Estimates, from a fitted model

Columns: ML-estimated Young's modulus [GPa]; ML-estimated melting point [K]; ML-estimated mean atomic volume [Å³/atom]
LuZn3 is 119 1217 17.79
Cr0.64W0.36 is 336 2471 13.24
Gd0.7Y0.3 is 56 1480 32.8
Im-3 LaCo4Ge3As9 is 179 1343 17.33
NbTiSe is 136 1961 17.69
BCr3N is 414 1904 9.41
Pmn2_1 GaNbCo2Sb2 is 175 1355 17.45
AuCN4H4 is 18.7 439 10.72